Output of a DFT surrogate:

crystal & functional & grain boundary segregation free energy [eV] \\
\hline
S in the Ti matrix (T = 450 K) & ML-r²SCAN & -0.51 \\
Li in Ta at 400 K & ML-r²SCAN & -0.86 \\
N in the Cu matrix (T = 900 K) & ML-r²SCAN & -0.56 \\
I in the Rh matrix (T = 900 K) & ML-r²SCAN & -1.27 \\